Surrogate-model predictions

- MgCu2-type YPt₂(110)/cubic Xe(111) junction: surrogate r2SCAN+rVV10 (remark: this method failed a lab check: work of separation) interfacial work of separation 0.29 J/m²
- TiAl(101) deposited on N-terminated ε-TaN-type TaN(11−21): surrogate r2SCAN+rVV10 (remark: this method has passed no lab check, and failed one on pairs that react) interfacial work of separation 3.46 J/m²
- P42/mnm SnO2(100) on P213 RuSi(100): surrogate r2SCAN+rVV10 interfacial work of separation 1.9 J/m²
- R-3m Bi2Se3(0001) on C2/c Ta2O5(100): surrogate r2SCAN+rVV10 interfacial work of separation 0.28 J/m²
- tetragonal Hf₃Si₂(110)/orthorhombic FeAl₆(100) junction: surrogate r2SCAN+rVV10 interfacial work of separation 3.49 J/m²
- pyrochlore Bi₂Ir₂O₇(111)/rhombohedral Y₂C(0001) junction: surrogate r2SCAN+rVV10 interfacial work of separation 5.21 J/m²
- tetragonal YSi₂(001)/body-centered cubic Na(110) junction: surrogate r2SCAN+rVV10 interfacial work of separation 1.21 J/m²
- P63/m Ca5P3O12F(0001) on I4122 CdAs2(100): surrogate r2SCAN+rVV10 interfacial work of separation 0.66 J/m²
- delafossite PtCoO₂(0001)/monoclinic Ca₃V₂O₈(201) junction: surrogate r2SCAN+rVV10 (remark: this method failed a lab check: work of separation) interfacial work of separation 2.16 J/m²
- monoclinic HgCdO₂(100)/monoclinic MgV₂O₆(001) junction: surrogate r2SCAN+rVV10 interfacial work of separation 0.69 J/m²
- Pm-3m HfIr3(100) on Fm-3m Ni(110): surrogate r2SCAN+rVV10 interfacial work of separation 4.72 J/m²
- cubic HfRu(110)/hexagonal Co(10-11) junction: surrogate r2SCAN+rVV10 interfacial work of separation 4.56 J/m²
- orthorhombic Ir₂Si(001)/rhombohedral MgTiO₃(01-12) junction: surrogate r2SCAN+rVV10 (remark: this method failed a lab check: work of separation) interfacial work of separation 1.33 J/m²
- cubic AcH₂(111)/SiO₂(001) (P4₁2₁2) junction: surrogate r2SCAN+rVV10 (remark: this method failed a lab check: work of separation) interfacial work of separation 2.3 J/m²
- tetragonal KInTe₂(110)/rhombohedral InSe(0001) junction: surrogate r2SCAN+rVV10 interfacial work of separation 0.19 J/m²
- tetragonal CuAu(001)/rhombohedral Zr₃O(11-23) junction: surrogate r2SCAN+rVV10 interfacial work of separation 3.78 J/m²
- tetragonal Hf₃Te₂(001)/tetragonal ZrH₂(101) junction: surrogate r2SCAN+rVV10 interfacial work of separation 0.59 J/m²
- Ta(110) on KBr(001) (rock salt structure): surrogate r2SCAN+rVV10 (remark: this method failed a lab check: a work of adhesion's change between two substrates) interfacial work of separation 0.48 J/m²
- tetragonal Y₂BiO₂(001)/tetragonal TiAl₃(001) junction: surrogate r2SCAN+rVV10 interfacial work of separation 2.73 J/m²
- P42/mnm V8N(100) on Pnnm CuSe2(010): surrogate r2SCAN+rVV10 interfacial work of separation 4.58 J/m²
- tetragonal Sn(100)/hexagonal NbN(10-11) junction: surrogate r2SCAN+rVV10 interfacial work of separation 2.74 J/m²
- rhombohedral LiPb(01-12)/cubic YPd₃(111) junction: surrogate r2SCAN+rVV10 interfacial work of separation 1.88 J/m²
- tetragonal Ta₂Ni(101)/tetragonal Ni₂B(101) junction: surrogate r2SCAN+rVV10 interfacial work of separation 5.13 J/m²
- Fm-3m ZrB12(100) on Pnma Nb2C(100): surrogate r2SCAN+rVV10 interfacial work of separation 4.51 J/m²